Estimates from a network trained on simulations for known or invented materials (not simulated directly).

ML-DFT-r2SCAN run on Pd3 Ti1 Zr8 (P4/mmm) finished: ε2 at 0.5 eV excluding the intraband (Drude) term = 72
ML-DFT-r2SCAN run on Al1 Ir4 Sb3 Sr2 (Cmmm) finished: ε2 at 0.5 eV excluding the intraband (Drude) term = 54
ML-DFT-r2SCAN run on Fe3 Ir1 La1 (P21/m) finished: ε2 at 0.5 eV excluding the intraband (Drude) term = 69
ML-DFT-r2SCAN run on Ca2 Pt1 Y1 (Amm2) finished: ε2 at 0.5 eV excluding the intraband (Drude) term = 62